Neural-network predictions

With ML-r²SCAN, we obtain for Ni6Sn5 (space group C2/c) an elastic shear modulus of 62 GPa.
With ML-r²SCAN+rVV10, we obtain for a dilute Zr dopant in Sb (space group R$\bar{3}$m, no. 166) an E$_{sol}$ relative to the pure solute element of 0.27 eV.
With ML-r²SCAN with HSE06's shift, we obtain for Sb$_{24}$As$_{31}$Se$_{32}$Ge$_{13}$ glass (remark: a learned potential made the glass; this method failed a lab check) an estimated E$_{Tauc}$ of 0.83 eV.
With ML-HSE06 with spin–orbit coupling, we obtain for the interface of Hg$_{0.5}$Zn$_{0.375}$Mg$_{0.125}$S with AlP$_{0.9375}$As$_{0.0625}$ on a (001) InP substrate (remark: this method failed a lab check) a barrier height for electrons going from Hg$_{0.5}$Zn$_{0.375}$Mg$_{0.125}$S to AlAs$_{0.0625}$P$_{0.9375}$ of 0.53 eV.
With ML-r²SCAN+rVV10, we obtain for CdCl$_{8}$Ga$_{2}$ (space group C2/m, no. 12) (remark: without LO-TO splitting) a highest-frequency Γ mode without LO–TO splitting of 405 cm^-1.
Calculations on Li$_{4}$N$_{16}$SrTi$_{13}$ (space group P4$_{2}$/mnm, no. 136) with ML-HSE06 yield an estimated E$_{g}$ of 0.00 eV.
With ML-r²SCAN, we obtain for Al$_{2}$IrLa$_{7}$ (space group P4/mnc, no. 128) an estimated E$_{g}$ of 0.00 eV.
With ML-r²SCAN+rVV10 with HSE06 band edges, we obtain for a tetragonal CrO$_{2}$(100) contact to cubic LiF(100) (remark: this method failed a lab check) an electron Schottky barrier of 5.58 eV.
With ML-r²SCAN, we obtain for CsLi$_{2}$S$_{4}$Sb (space group P3$_{2}$, no. 145) an optical dielectric constant calculated with r2SCAN of 3.94.
Calculations on the Hf_Mn + Mn_Hf antisite pair in GaHfMn (space group P$\bar{6}$2m, no. 189) (charge: 0) with ML-r²SCAN yield an energy cost of swapping two nearby atoms of 1.23 eV.
With ML-r²SCAN, we obtain for K$_{4}$O$_{24}$Te$_{3}$W$_{3}$Zr$_{2}$ (space group R$\bar{3}$, no. 148) (at a temperature of 300 K) an isotopically pure lattice thermal conductivity of 1.89 W/(m K).
With ML-r²SCAN, we obtain for Mg$_{2}$O$_{6}$OsSr$_{2}$ (space group Fddd, no. 70) a mean linear CTE at 300 K of 9.9 ppm/K.
With ML-r²SCAN, we obtain for Li$_{3}$O$_{3}$Se (space group C2/m, no. 12) a compression modulus of 46.9 GPa.
With ML-r²SCAN, we obtain for the ordered In$_{1.5}$Al$_{0.5}$O$_{3}$ (11$\bar{2}$0) surface (space group R$\bar{3}$, no. 148) (from the bulk band edges) a VBM depth below vacuum of 6.25 eV.
With ML-r²SCAN with HSE06's shift, we obtain for 60Ta$_{2}$O$_{5}$-29Y$_{2}$O$_{3}$-11B$_{2}$O$_{3}$ glass (mol%) (remark: a learned potential made the glass; this method failed a lab check) an estimated E$_{Tauc}$ of 4.86 eV.
Calculations on the RuSbTa$_{2}$ (110) surface (space group P4$_{2}$/mmc, no. 131) with ML-r²SCAN+rVV10 yield a surface formation energy of 1.93 J/m2.